Formula & Symmetry & Theory & Shear modulus G [GPa] \\
\hline
tetragonal Al4Ga3ZnCa2 & P-4m2 & ML-r2SCAN & 35.7 \\